## Zr5Fe (space group Cmmm, No. 65)
ML-DFT-r2SCAN results
imaginary part of the interband dielectric function at 1 eV: 47.2

## LaMgHg2Al (space group I-4m2, No. 119)
ML-DFT-r2SCAN results
imaginary part of the interband dielectric function at 1 eV: 29.2

## NbCo5Ga2 (space group Immm, No. 71)
ML-DFT-r2SCAN results
imaginary part of the interband dielectric function at 1 eV: 38.9

## La2Cu5Ge (space group Cmcm)
ML-DFT-r2SCAN results
imaginary part of the interband dielectric function at 1 eV: 43.9

## BiIn5 (space group Cmmm, No. 65)
ML-DFT-r2SCAN results
imaginary part of the interband dielectric function at 1 eV: 72

## ZnIn4SbSe (space group Amm2)
ML-r²SCAN+rVV10 results
imaginary part of the interband dielectric function at 1 eV: 39.2

## ZrAgGe2 (space group P4/nmm, No. 129)
ML-DFT-r2SCAN results
imaginary part of the interband dielectric function at 1 eV: 35.2

## TiTaSe4 (space group C2/c, No. 15)
ML-r²SCAN+rVV10 results
imaginary part of the interband dielectric function at 1 eV: 12.8

## Ba2Ag3Zn4Sn (space group P-4m2, No. 115)
ML-DFT-r2SCAN results
imaginary part of the interband dielectric function at 1 eV: 39.4

## BaBi2 (space group I4/mmm, No. 139)
ML-r²SCAN+rVV10 results
imaginary part of the interband dielectric function at 1 eV: 22.4

## MgZrNiIr (space group F-43m, No. 216)
ML-DFT-r2SCAN results
imaginary part of the interband dielectric function at 1 eV: 28.3

## Y2NiS4 (space group P21/m, No. 11)
ML-DFT-r2SCAN results
imaginary part of the interband dielectric function at 1 eV: 3.41

## CrW (space group Amm2, No. 38)
ML-DFT-r2SCAN results
imaginary part of the interband dielectric function at 1 eV: 40.2

## Hf4NbV7Sn4 (space group I-4, No. 82)
ML-DFT-r2SCAN results
imaginary part of the interband dielectric function at 1 eV: 30.5

## Ag3Mn8 (space group C2/m, No. 12)
ML-DFT-r2SCAN results
imaginary part of the interband dielectric function at 1 eV: 29.3

## YCuGaGe2 (space group I-4m2)
ML-DFT-r2SCAN results
imaginary part of the interband dielectric function at 1 eV: 33.2

## Sr4Sn6Bi5Te3S2 (space group Fm-3m, No. 225)
ML-r²SCAN+rVV10 results
imaginary part of the interband dielectric function at 1 eV: 12.2

## Ta4Mo3Cr (space group P4/mmm, No. 123)
ML-DFT-r2SCAN results
imaginary part of the interband dielectric function at 1 eV: 30.6

## Al2Tl (space group P63/mmc, No. 194)
ML-DFT-r2SCAN results
imaginary part of the interband dielectric function at 1 eV: 86

## BaPt2Ga (space group Pmmn, No. 59)
ML-DFT-r2SCAN results
imaginary part of the interband dielectric function at 1 eV: 21.5

## ZrSb (space group Cmcm, No. 63)
ML-DFT-r2SCAN results
imaginary part of the interband dielectric function at 1 eV: 23.7

## SiTe3As4Pt8 (space group Pnma, No. 62)
ML-DFT-r2SCAN results
imaginary part of the interband dielectric function at 1 eV: 34.9

## Mn2Ni3Rh3 (space group Pmmm, No. 47)
ML-DFT-r2SCAN results
imaginary part of the interband dielectric function at 1 eV: 52.9

## LaOs2Si2 (space group I4/mmm, No. 139)
ML-DFT-r2SCAN results
imaginary part of the interband dielectric function at 1 eV: 18.8

## Pd7CuAu4 (space group Pbca, No. 61)
ML-DFT-r2SCAN results
imaginary part of the interband dielectric function at 1 eV: 38.1

## Ca6RhBi2 (space group P-62m, No. 189)
ML-r²SCAN+rVV10 results
imaginary part of the interband dielectric function at 1 eV: 14.9

## ScMg5 (space group Cmmm, No. 65)
ML-DFT-r2SCAN results
imaginary part of the interband dielectric function at 1 eV: 41.3

## Pt2Ag2Hg3 (space group I4/mmm, No. 139)
ML-DFT-r2SCAN results
imaginary part of the interband dielectric function at 1 eV: 20.7

## ZrSc12Fe2Co2Pd (space group R3, No. 146)
ML-DFT-r2SCAN results
imaginary part of the interband dielectric function at 1 eV: 32.3

## Y2LaNi4Ga2 (space group C2/m, No. 12)
ML-DFT-r2SCAN results
imaginary part of the interband dielectric function at 1 eV: 33.8

## LaY8In4Rh4 (space group P31m)
ML-DFT-r2SCAN results
imaginary part of the interband dielectric function at 1 eV: 34.1

## Sc5Pd3 (space group P-62m, No. 189)
ML-DFT-r2SCAN results
imaginary part of the interband dielectric function at 1 eV: 37.4